compound; symmetry; case; theory; remark; result
interface of Ba0.5Pb0.5TiO3 with potassium niobate (substrate: YIn0.75Lu0.25O3(001)); -; -; an ML model of a dielectric-dependent hybrid+SOC; this method failed a lab check; valence band offset of the first layer with respect to the second layer 0.58 eV
interface of InGaSb (In fraction 0.1875) with indium phosphide (substrate: InP(001)); -; -; ML-HSE06+SOC; this method failed a lab check; valence band offset of the first layer with respect to the second layer 1.35 eV
TaNb5C6; C2/m; -; ML-r2SCAN, quasi-harmonic to first order; -; r²SCAN orientation-averaged coefficient of linear thermal expansion at 300 K 6.4 ppm/°C
P42/mnm IrO2(100) on I-42d MgGeAs2(001); -; -; ML-r2SCAN+rVV10; this method failed a lab check; work of separation 2.79 J/m²
glassy Si20.3La11.8B5.9K4.2O34.6N23.1; -; -; ML-r2SCAN+rVV10; a learned potential made the glass; ΔE_form -2.37 eV atom⁻¹
ruthenium(11-20)–monolayer bismuth telluride interface; -; -; ML-r2SCAN+rVV10 with HSE06 band edges; this method failed a lab check; Schottky barrier to the conduction band -0.52 eV
PbSnO3/Y0.5Bi0.5Ga0.75Lu0.25O3 on LaScO3(001); -; -; an ML model of a dielectric-dependent hybrid+SOC; this method failed a lab check; conduction band offset of the second layer with respect to the first layer 1.35 eV
monoclinic titanium trisulfide (001) grown on orthorhombic lead zirconate (100); -; -; ML-r2SCAN+rVV10 with HSE06 band edges; -; valence band offset of the film with respect to the substrate -0.12 eV
orthorhombic GaO2H(100) grown on tetragonal InGaAs2(100) [zincblende (110)], coincidence cell 2; -; -; ML-r2SCAN+rVV10 with HSE06 band edges; -; valence band offset of the film with respect to the substrate -3.84 eV
Er2NiS; R-3m; (01-15) face; ML-r2SCAN; -; work function 3.16 eV
Ag3GeF7; R3m; -; ML-r2SCAN; without LO-TO splitting; highest phonon wavenumber at q = 0 (without LO–TO splitting) 626 cm⁻¹
Ta3Ti2In3Te12Se4; Cmcm; -; ML-r2SCAN+rVV10; -; ΔHf -0.58 eV atom⁻¹